Output of a DFT surrogate for real and hypothetical materials.

ML-r2SCAN run on MgO-ZrO2-B2O3 glass (molar ratio 84.1:13.3:2.6) (remark: a learned potential made the glass) finished: static relative permittivity = 12.0